Machine-learning estimates, not calculations

| crystal | method | remark | work of separation [J/m²] |
|---|---|---|---|
| monoclinic MoO$_2$(100)/tetragonal SnO$_2$(101) interface | ML-estimated r²SCAN+rVV10 | this method failed a lab check: work of separation | 3.68 |
| orthorhombic BiNbO$_4$(010)/rhombohedral CaPtF$_6$(01-12) interface | ML-estimated r²SCAN+rVV10 | - | 0.28 |
| bixbyite-type Pr$_2$O$_3$(100)/scheelite-type SrZnF$_4$(001) interface | ML-estimated r²SCAN+rVV10 | - | 1.06 |
| hexagonal Ta$_2$GaC(0001)/orthorhombic BaAg$_2$(011) interface | ML-estimated r²SCAN+rVV10 | - | 2.14 |
| tetragonal CuInSe$_2$(101)/α-Li$_2$O(111) interface | ML-estimated r²SCAN+rVV10 | - | 0.25 |
| Pm-3m LaMg(100) on Cmcm Al2TiO5(010) | ML-estimated r²SCAN+rVV10 | this method failed a lab check: work of separation | 1.62 |
| cubic CoSi(111)/orthorhombic PtSi(100) interface | ML-estimated r²SCAN+rVV10 | - | 3.84 |
| cubic AgCl(110)/monoclinic ZrSe$_3$(001) interface | ML-estimated r²SCAN+rVV10 | - | 0.59 |
| tetragonal PdS(110)/cubic CdTe(110) interface | ML-estimated r²SCAN+rVV10 | - | 0.61 |
| Cu3Au-type NbIr$_3$(110)/cubic LaZn(100) interface | ML-estimated r²SCAN+rVV10 | - | 4.51 |
| Im-3m Na(100) on Pm-3m ScPt3(100) | ML-estimated r²SCAN+rVV10 | - | 2 |
| body-centered cubic Na(110)/hexagonal Hf$_3$Al$_3$C$_5$(0001) interface | ML-estimated r²SCAN+rVV10 | - | 1.03 |